Y4Ta9Si4B (No. 15)
functional: ML-r²SCAN
abs. cross section per particle volume (small sphere in water, 700–1350 nm): 5.19 μm²/μm³

La6MgAl5 (No. 65)
functional: ML-r²SCAN
ε″ (interband, 5 eV): 4.69

Zr4TaRh (No. 124)
functional: ML-r²SCAN
magnetization M: 0.001 Bohr magnetons per atom

CsRb2P3O9 (No. 1)
functional: ML-r²SCAN
DOS-weighted average phonon frequency ωav: 440 cm^-1

Sc2Mo3O12 (I4/m)
functional: ML-r²SCAN shifted to the HSE06 gap
estimated absorption threshold measured from the band-gap energy: 0.152 eV

Ni12Zn3Ga (No. 123)
functional: ML-r²SCAN
⟨ε2^inter⟩ (800–2500 nm): 50.4

Ni16GaSn15O48 (No. 146)
functional: ML-r²SCAN+U
Young's modulus of elasticity: 218 GPa

Tl2Np2SnSe6 (No. 12)
functional: ML-r²SCAN+rVV10 shifted to the HSE06 gap
direct absorption onset at α = 1 μm⁻¹: 1.24 eV

Lu2Zn(SO4)2(CrO3)2 (P-1)
functional: ML-r²SCAN
hole–LO-phonon Fröhlich coupling αh: 9.9

MgAlCdAuS4 (Fmmm)
functional: ML-r²SCAN+rVV10
second-order elastic constant C66: 16.0 GPa

K6Na15Ti6Pd4 (Pca21)
functional: ML-r²SCAN
abs. cross section per particle volume (small sphere in water, 700–1350 nm): 7.05 μm²/μm³

C7H7LuBr2O8 (No. 2)
functional: ML-r²SCAN+rVV10
estimated bandgap volume deformation potential αV: 1.04 eV

LiSrTiTaN4 (P4/nmm)
functional: ML-HSE
estimated lowest direct bandgap: 1.76 eV

Ca3SO6 (No. 14), temp. 300 K
functional: ML-r²SCAN
median lifetime of the phonons responsible for heat conduction: 3.27 ps

Sc2PO4(AsO4) (No. 119)
functional: ML-r²SCAN
maximum longitudinal piezoelectric strain coefficient: 1.9 pC/N

36.1In2O3-31.9Ga2O3-31.9SnO2 glass (mol%)
functional: ML-r²SCAN with HSE06's shift
remark: a learned potential made the glass; this method failed a lab check
n(633 nm): 2.038